Machine-learning estimates, not calculations

Crystal & Case & Method & Remark & Result \\
\hline
zircon-type HfSiO4 & Re in place of one Hf atom beside Fe substituting for Hf & surrogate HSE06 & shallow levels aren't counted & +2/+1 ionization level above the VBM 1.97 eV \\
β-Ga2O3 & nearest-neighbour configuration of W substituting for Ga and one Sb atom in place of a host Ga atom & ML-HSE06 & - & binding energy with the Fermi level at the host's own trapped hole's level -1.96 eV \\